Predictions of a model fitted to DFT for possibly hypothetical materials (not simulated directly)

With ML-r2SCAN+rVV10 and r2SCAN, we obtain for MgGa2W6Se13S3 [P21] an Eb (electron polaron) of 7 meV.

With ML-r2SCAN, we obtain for LaAlTeO3F4 [P-1] an Eb (electron polaron) of 344 meV.